# Predictions of a model fitted to DFT for known or invented materials (not simulated directly)

ML-r2SCAN run on largely disordered BeZn/HfO2 stack, interfacial oxygen 2 nm⁻² (remark: a learned potential made the glass; this method failed a lab check) finished: EWF = 3.7 eV
ML-r2SCAN run on NiMn2As(2 0 1) slab (No. 12) finished: H2O adsorption energy using the regularized-restored SCAN (r²SCAN) functional = -0.6 eV